* HfNi2Si2/AlN (0001) interface: ML-r2SCAN interface energy 2.05 J m⁻²
* Cr3Ga/Si (100) interface: ML-r2SCAN interface energy 1.35 J m⁻²
* AuCu/GaN (000-1) interface: ML-r2SCAN interface energy 1.39 J m⁻²
* Rh/4H-SiC (0001) interface: ML-r2SCAN interface energy -0.63 J m⁻²
* YAs/InAlAs2 (110) interface: ML-r2SCAN interface energy 0.66 J m⁻²
* YIn3 on CdTe(001): ML-r2SCAN interface energy -0.12 J m⁻²
* ZrGe/Ge (100) interface: ML-r2SCAN interface energy 1.17 J m⁻²
* PdSi/ZnSe (001) interface: ML-r2SCAN interface energy 0.91 J m⁻²
* Au2Pb/GaN (000-1) interface: ML-r2SCAN interface energy 1.14 J m⁻²
* Yb/CdS (10-10) interface: ML-r2SCAN interface energy -4.62 J m⁻²
* Zr5Pb3/GaN (0001) interface: ML-r2SCAN interface energy 0.50 J m⁻²
* La5Si3 on GaN(0001): ML-r2SCAN interface energy 0.51 J m⁻²
* PtBi2/BAs (110) interface: ML-r2SCAN interface energy 1.27 J m⁻²
* ReB2/ZnO (0001) interface: ML-r2SCAN interface energy 0.58 J m⁻²
* Ir2P/In2AsP (110) interface: ML-r2SCAN interface energy 0.80 J m⁻²
* NiGa/ZnTe (110) interface: ML-r2SCAN interface energy 1.07 J m⁻²
* YRh on AlP(001): ML-r2SCAN interface energy -0.03 J m⁻²
* ZrIr2/InGaP2 (110) interface: ML-r2SCAN interface energy 0.48 J m⁻²
* Ta5B6/4H-SiC (0001) interface: ML-r2SCAN interface energy 2.40 J m⁻²
* PdSn/ZnO (10-10) interface: ML-r2SCAN interface energy 1.25 J m⁻²
* TaAl3/O-terminated diamond (100) interface: ML-r2SCAN interface energy -3.64 J m⁻²
* NbIr/InGaAs2 (001) interface: ML-r2SCAN interface energy 0.96 J m⁻²
* ScPd3/InGaAs2 (001) interface: ML-r2SCAN interface energy 0.45 J m⁻²
* TaV2/β-Ga2O3 (100) interface: ML-r2SCAN interface energy -1.38 J m⁻²
* LaS/4H-SiC (0001) interface: ML-r2SCAN interface energy 2.12 J m⁻²
* Hf5Sn3/Si (110) interface: ML-r2SCAN interface energy 0.17 J m⁻²
* CaPb3 on c-BN(001): ML-r2SCAN interface energy 3.87 J m⁻²
* ZrH/GaN (0001) interface: ML-r2SCAN interface energy -1.07 J m⁻²
* CoGa on GaP(110): ML-r2SCAN interface energy 0.95 J m⁻²
* HfMo2/AlGaN2 (000-1) interface: ML-r2SCAN interface energy -0.52 J m⁻²
* PdBi2/BeTe (001) interface: ML-r2SCAN interface energy 0.60 J m⁻²
* NbMnGe/GaAs (100) interface: ML-r2SCAN interface energy 1.38 J m⁻²